Estimates for ideal, clean interfaces

BiOBr(001) deposited on In2S3(001) by ML-predicted r2SCAN+rVV10 -> work of separation 0.3 J/m²
Sr2SnS4(100) deposited on NaAlF4(010) by ML-predicted r2SCAN+rVV10 -> work of separation 0.4 J/m²
hexagonal YSi2(11-20) deposited on FeNi3(110) by ML-predicted r2SCAN+rVV10 -> work of separation 3.5 J/m²
NbAs(101) deposited on BaZnO2(10-10) by ML-predicted r2SCAN+rVV10 (remark: this method failed a lab check: work of separation) -> work of separation 2.1 J/m²
Cmcm Pd3S(001) on I-42m NiSi3P4(102) by ML-predicted r2SCAN+rVV10 (remark: this method failed a lab check: work of separation) -> work of separation 2.3 J/m²
YSe(100) deposited on TiCoSb(110) by ML-predicted r2SCAN+rVV10 (remark: this method failed a lab check: work of separation) -> work of separation 1.8 J/m²
FePt(001) deposited on Cu3VS4(100) by ML-predicted r2SCAN+rVV10 (remark: this method failed a lab check: work of separation) -> work of separation 2.5 J/m²
HoTe(100) deposited on Ti5Si4(001) by ML-predicted r2SCAN+rVV10 -> work of separation 1.7 J/m²
Pd7Se4(010) deposited on NbAs(001) by ML-predicted r2SCAN+rVV10 -> work of separation 3.8 J/m²
Cr3Si(110) deposited on TaRuSb(110) by ML-predicted r2SCAN+rVV10 (remark: this method failed a lab check: work of separation) -> work of separation 4.4 J/m²
Co2MnGe(100) deposited on Ni3P(100) by ML-predicted r2SCAN+rVV10 -> work of separation 4.2 J/m²
Pm-3m PrMg(100) on Fm-3m Pt(111) by ML-predicted r2SCAN+rVV10 -> work of separation 4.4 J/m²